# A fitted model's guesses for real and hypothetical materials

amorphous Ga34P8Hf52Se6 by ML-r2SCAN+rVV10 (remark: a learned potential made the glass) → Young's modulus 118 GPa
ordered ZnS₀.₁₂₅Se₀.₈₇₅ (space group P4₂/n) by ML-r2SCAN → mean linear thermal expansion at 300 K 7.7 ppm/K
orthorhombic Pd₃S (110)/tetragonal CuGaS₂ (110) interface by ML-r2SCAN+rVV10 (remark: this method failed a lab check) → work of separation 1.47 J/m²
double-layer Hg₃TeSe₄I by ML-r2SCAN+rVV10 (remark: this method failed a lab check) → work of separation 0.359 J/m²
Zn0.1875Cd0.8125Se/MgSe0.4375Te0.5625 on GaSb(001) by ML-HSE06 + spin-orbit coupling (remark: this method failed a lab check) → electron barrier from the first layer into the second 1.38 eV
Sr3In3As5 (space group R-3c), interstitial As, in the growth that favours it most by ML-r2SCAN+rVV10 with HSE06 band edges (remark: further charges may be stable) → formation energy with Fermi level in mid gap 1.21 eV
Sr23NbTlP2O34 (space group Pmc21) by ML-HSE06 → electronic permittivity 3.28
Hf-W-O-N glass (cation ratio Hf:W = 80:20, N/(N+O) = 0.3) by ML-r2SCAN with HSE06's shift (remark: a learned potential made the glass; this method failed a lab check) → predicted Tauc gap 3.31 eV
ScAs (scandium monoarsenide) (space group F-43m), diffusion of interstitial scandium, ion charge: 3, path: the easiest by ML-r2SCAN+rVV10 on a learned potential's paths → migration barrier 0.90 eV
AlIr₂Ba₂ (space group C2/c) by ML-r2SCAN → predicted band gap 0.00 eV
Cu2BeSiTe4 (space group Pmn21), interstitial Co by an ML model of the study of a defect (r2SCAN, against HSE06's band edges) (remark: further charges may be stable) → defect's formation energy in mid-gap, under the growth that favours it 2.23 eV
Be₃Li₂Ge₃O₄N₄ (space group P-4), temperature: 300 by ML-r2SCAN → mean lattice thermal conductivity with one isotope of each element at 300 K by the Boltzmann equation in r2SCAN 39 W/(m K)
LaAlO3/NaNb0.75Sb0.25O3 on SrTiO3(001) by an ML model of a dielectric-dependent hybrid + spin-orbit coupling (remark: this method failed a lab check) → hole barrier from the first layer into the second 0.23 eV
Ag₄Ba₂O₃ (space group Cmcm), neutral vacant barium site (Va_Ba), Ba-rich chemical potentials by ML-r2SCAN → defect formation energy 5.74 eV
CaMgSi (calcium magnesium silicide) (space group Pnma) by ML-r2SCAN → predicted band gap 0.16 eV
trigonal Li₂CeP₂ (0001)/orthorhombic MgGeN₂ (100) interface by ML-r2SCAN+rVV10 with HSE06 band edges → valence offset (film less substrate) 0.91 eV
Hf₂Pd deposited on BeTe (001) by ML-r2SCAN with HSE06 band edges (remark: this method failed a lab check) → electron barrier 1.69 eV
ScLiBr₂ (110) (space group P4/mmm) by ML-r2SCAN → surface energy 0.18 J/m2
ordered Mg₇Al₀.₅In₀.₅ (space group Amm2) by ML-r2SCAN → predicted band gap 0.00 eV
OsTi₁₀Sb₅ (100) (space group I422) by ML-r2SCAN → work function 4.12 eV
cubic CsF (110)/tetragonal AgGaS₂ (101) interface by ML-r2SCAN+rVV10 (remark: this method failed a lab check) → work of separation 0.56 J/m²
UCsCl₅ (space group C2/c) by ML-r2SCAN+U+rVV10 → predicted band gap 1.81 eV
LaNiAg₂BAu (space group Cmmm) by ML-r2SCAN → bulk modulus 110 GPa
Ba₂₇O₂₆Se (space group F-43m) by ML-HSE06 → predicted band gap 3.24 eV